compound	symmetry	theory	below-gap reflectance
orthorhombic Be₃CaO₄	Cmmm, No. 65	ML-HSE06 hybrid DFT	0.073
tetragonal ScInP₂O₈	I4̄m2, No. 119	ML-HSE06 hybrid DFT	0.082
monoclinic Na₄GeS₄	Cc, No. 9	ML-r²SCAN and r²SCAN+rVV10	0.097
trigonal MnCl₂	P3̄m1, No. 164	ML-HSE06 hybrid DFT	0.078
CrNi4Bi4SbO20	P-1	ML-HSE06 hybrid DFT	0.193
orthorhombic GaGeI	Cmcm, No. 63	ML-r²SCAN and r²SCAN+rVV10	0.249
tetragonal VTiScO₄	P4₁, No. 76	ML-HSE06 hybrid DFT	0.164
hexagonal Zn₃BO₃As	P6₃/mmc, No. 194	ML-HSE06 hybrid DFT	0.138
monoclinic Mo₂Fe₄S₆O₅	C2/c, No. 15	ML-r²SCAN+U and HSE06	0.212
CoGa3O6	R3	ML-r²SCAN+U	0.142
monoclinic CePO₃	P2₁/m, No. 11	ML-r2SCAN meta-GGA	0.125
orthorhombic Sc₂SrSe₄	Cmcm, No. 63	ML-HSE06 hybrid DFT	0.204